Machine-learning estimates, not calculations

cubic MgPd(111) grown on B2 PrMg(100); ML-r²SCAN+rVV10; work of separation (WoS): 2.58 J/m^2
fcc Al(110) grown on marcasite-type CuSe2(001); ML-r²SCAN+rVV10; work of separation (WoS): 1.82 J/m^2
fcc Cu(111) grown on trigonal GeO2(01-11); ML-r²SCAN+rVV10 (remark: this method failed a lab check: work of separation); work of separation (WoS): 2.01 J/m^2
TaN(10-11) [P-62m] grown on tetragonal ZnGa2S4(100); ML-r²SCAN+rVV10 (remark: this method failed a lab check: work of separation); work of separation (WoS): 1.61 J/m^2
δ-Ni2Si(001) grown on orthorhombic Si2N2O(010); ML-r²SCAN+rVV10 (remark: this method failed a lab check: work of separation); work of separation (WoS): 2.4 J/m^2
fcc Co(100) grown on orthorhombic Bi2O2S(110); ML-r²SCAN+rVV10 (remark: this method failed a lab check: work of separation); work of separation (WoS): 1.31 J/m^2
Pm-3m Ni3Si(111) on Pm-3m LaCd(111); ML-r²SCAN+rVV10; work of separation (WoS): 2.66 J/m^2
Tl(0001)/SnO2(100); ML-r²SCAN+rVV10 (remark: this method failed a lab check: a work of adhesion's change between two substrates); interfacial cleavage energy: 0.81 J/m^2